Estimates, from a fitted model

Each compound, then its ML-estimated second-order elastic constant C11 [gigapascals]
Fm-3m KI0.09Cl0.91 37.7
SnTe2 58
HO3Ta 328
R-3c Mn0.98Zn0.007Mg0.003Ca0.01CO3 223
Ta0.96Nb0.04C0.964 737
Im-3m ZrVY 95
Li0.06Na0.94NO3 53
GaN0.97O0.03 349